* Sn<sub>4</sub>Pt<sub>3</sub>U<sub>3</sub>(100) surface [I-43d]: ML-r²SCAN work function 3.94 eV
* Si<sub>5</sub>SbS<sub>5</sub>(010) surface [C2/m]: ML-r²SCAN+rVV10 work function 4.87 eV